Machine-learning estimates, not calculations

Within surrogate r2SCAN+rVV10, F-43m InAs(100) deposited on F-43m GaSb(100) is found to have an interface separation energy of 1.9 J/m^2.
Within surrogate r2SCAN+rVV10, Pm-3m ScRh<sub>3</sub>(110) deposited on P6/mmm YSi<sub>2</sub>(10-10) is found to have an interface separation energy of 4.5 J/m^2.
Pnma SrY<sub>2</sub>O<sub>4</sub>(001) deposited on F-43m AlAs(110) was studied in surrogate r2SCAN+rVV10, where its interface separation energy equals 1.1 J/m^2.
P63/mmc InGaO3(0001) on Pm-3m BaSnO3(110) was studied in surrogate r2SCAN+rVV10, where its interface separation energy equals 1.8 J/m^2.
Pnma NiSi(011) on P63/mmc Mg(10-10) was studied in surrogate r2SCAN+rVV10, where its interface separation energy equals 2.7 J/m^2.
P-31c Ti6O(10-10) on Pm-3m LuPd(110) was studied in surrogate r2SCAN+rVV10, where its interface separation energy equals 2.9 J/m^2.
Within surrogate r2SCAN+rVV10, Pm-3n V3Sn(100) on P-6m2 WC(11-20) is found to have an interface separation energy of 5.4 J/m^2.
Within surrogate r2SCAN+rVV10, P6<sub>3</sub>/mcm Hf<sub>5</sub>Ge<sub>3</sub>(10-10) deposited on Pbam Ru<sub>5</sub>Si<sub>3</sub>(110) is found to have an interface separation energy of 4.7 J/m^2.
P4/mmm MnPd(001) on Fm-3m CoSi2(110) was studied in surrogate r2SCAN+rVV10, where its interface separation energy equals 3.5 J/m^2.
Within surrogate r2SCAN+rVV10, P6<sub>3</sub>/mmc Ti<sub>2</sub>AlC(0001) deposited on P6<sub>3</sub>/mmc Re(10-10) is found to have an interface separation energy of 5.5 J/m^2.
Within surrogate r2SCAN+rVV10, Fm-3m ThP(100) on P212121 BeO2H2(001) (remark: this method failed a lab check: work of separation) is found to have an interface separation energy of 0.6 J/m^2.
Pnnm CuSe<sub>2</sub>(101) deposited on P4<sub>2</sub>/mnm V<sub>8</sub>N(110) was studied in surrogate r2SCAN+rVV10, where its interface separation energy equals 4.3 J/m^2.
Fm-3m Fe<sub>3</sub>Si(111) deposited on R-3m NaLuS<sub>2</sub>(0001) was studied in surrogate r2SCAN+rVV10 (remark: this method failed a lab check: work of separation), where its interface separation energy equals 1.2 J/m^2.
Cmcm ZrSi<sub>2</sub>(010) deposited on P-6m2 MoP(10-10) was studied in surrogate r2SCAN+rVV10, where its interface separation energy equals 3.4 J/m^2.
Fm-3m PbTe(110) deposited on P2<sub>1</sub>3 RuSi(110) was studied in surrogate r2SCAN+rVV10, where its interface separation energy equals 1.5 J/m^2.
Within surrogate r2SCAN+rVV10, Pm-3m BaSnO<sub>3</sub>(100) deposited on F-43m CdTe(100) is found to have an interface separation energy of 0.8 J/m^2.
Within surrogate r2SCAN+rVV10, P63/mmc V2GaC(10-10) on P63/mcm Ti5Si3(10-10) is found to have an interface separation energy of 3.2 J/m^2.
Within surrogate r2SCAN+rVV10, I4/mmm NbGa<sub>3</sub>(001) deposited on Fm-3m Ir(111) is found to have an interface separation energy of 4.7 J/m^2.
P4<sub>2</sub>/mnm RuO<sub>2</sub>(100) deposited on Fm-3m BaS(100) was studied in surrogate r2SCAN+rVV10 (remark: this method failed a lab check: work of separation), where its interface separation energy equals 0.9 J/m^2.
Pnma TiSi(001) deposited on Pm-3m YAg(110) was studied in surrogate r2SCAN+rVV10, where its interface separation energy equals 2.3 J/m^2.
Fm-3m Al(100) deposited on I-42d CdSnP<sub>2</sub>(100) was studied in surrogate r2SCAN+rVV10 (remark: this method failed a lab check: work of separation), where its interface separation energy equals 1.2 J/m^2.
P6<sub>3</sub>/mmc BN(0001) deposited on P4/nmm PrOBr(001) was studied in surrogate r2SCAN+rVV10, where its interface separation energy equals 0.3 J/m^2.
Within surrogate r2SCAN+rVV10, Pm-3m ScPt(110) on Pnma CsPbBr3(010) (remark: this method failed a lab check: work of separation) is found to have an interface separation energy of 1.1 J/m^2.
Pnna BiNbO<sub>4</sub>(110) deposited on Fd-3m C(111) was studied in surrogate r2SCAN+rVV10, where its interface separation energy equals 3 J/m^2.